Estimates, from a fitted model

Columns: ML-estimated lattice constant c [ångströms]; ML-estimated thermal conductivity [W/(m K)]; ML-estimated Debye θ [K]; ML-estimated formation enthalpy [eV/atom]
MgGd3Fe2 [P4/mmm]: 8.83 7.2 215 -0.07
tetragonal F6LiRb3 [No. 139]: 9.91 1.08 219 -2.5
hexagonal Nb0.72Cr0.28Ge2 [No. 191]: 7.23 8.5 456 -0.29
hexagonal Ti3Al0.1Ga0.9C2 [No. 194]: 21.61 28.0 703 -0.9
rhombohedral KGdO2 [No. 166]: 18.70 4.83 374 -3.0
rhombohedral Na2GeH6O6 [No. 148]: 9.57 2.07 417 -1.5
trigonal Ti0.1Hf0.9Te2 [No. 164]: 8.74 1.86 169 -0.9
GdSO4 [I41/amd]: 8.42 4.80 392 -2.7
tetragonal Zn0.174Au0.406Ni0.44Pt0.98 [No. 123]: 7.82 51 248 -0.12
rhombohedral In0.51Te4Bi2Sn0.49 [No. 166]: 42.09 0.55 152 -0.27
hexagonal Ca3MnN3 [No. 176]: 5.53 3.66 444 -1.0
hexagonal HfInIr [No. 189]: 3.691 9.0 228 -0.73
CuSc4Sb2O12 [I4/m]: 8.87 4.73 547 -2.8
hexagonal NdNi9Pb2 [No. 194]: 9.82 11.6 280 -0.16
tetragonal NiAsPd [No. 129]: 4.684 12.2 243 -0.38
hexagonal Zr1.8Tb0.2PbC [No. 194]: 18.11 20.8 327 -0.77
tetragonal Ge5As4 [No. 87]: 9.65 10.9 303 -0.05
trigonal La3Fe0.83SnRh4.17O14 [No. 150]: 7.95 2.33 373 -2.2
rhombohedral TmCo6Ge4 [No. 166]: 7.81 11.3 413 -0.39
tetragonal CuLi2O7P2 [No. 136]: 7.07 4.10 455 -2.4
tetragonal RbNb2Sb2 [No. 139]: 14.73 5.2 174 -0.35
HoAl2Cr [R-3m]: 9.73 6.8 392 -0.34
FeYSe2O [P4/nmm]: 13.20 2.05 246 -1.8
Sr2FeHO3 [P4/nmm]: 11.68 2.25 368 -2.3